Approximate values: calculated results with some random noise added.

Result for Mnᵢ migration in alumina (R3̄c, corundum, q=+3, unpaired electrons: 2) (remark: If the spin changes on the way, to 4 unpaired electrons, the barrier in r2SCAN could be as low as 2.45 eV; In HSE06 the form with 4 unpaired electrons is 0.11 eV lower, and its own barrier is 2.27 eV), approximate DFT-HSE06 level, 3D migration energy barrier E_m: about 3.58 eV.
Here the 3D migration energy barrier E_m for Agᵢ migration in yttrium oxide (Ia3̄, bixbyite, q=+1) is given by approximate DFT-r2SCAN as about 0.53 eV.
Here the migration energy in the (0 0 1) plane for the Ni–vacancy pair moving on the Be sublattice in beryllium oxide (P6₃mc, wurtzite, q=-2, unpaired electrons: 2) is given by approximate DFT-r2SCAN as 1.8 eV.
The value we adopt for the approximate DFT-HSE06 3D migration energy barrier E_m of Ga migration by the vacancy mechanism in Ge (Fd-3m, diamond-cubic, on Ge's site, paired with a vacancy of Ge, charge -2, unpaired electrons: 1) (remark: The final single points moved r2SCAN's barrier by -0.14 eV, so it depends on the k-points, or on which electronic state a run finds; At the lowest form or the saddle a carrier is only weakly bound, and spreads over much of the supercell; The program warned of excitonic_instability at the lowest form or on the highest hop, so an electronic state may not be the lowest) is 0.65 eV.
With the approximate DFT-HSE06 functional, the migration energy along [0 1 0] for Hᵢ migration in alumina (C2/m, θ-phase, q=-1) works out to about 1.40 eV.
Within approximate DFT-r2SCAN, the 3D migration energy barrier E_m for the Ru–vacancy pair moving on the Ta sublattice in tantalum (Im3̄m, bcc) comes to 2.3 eV.
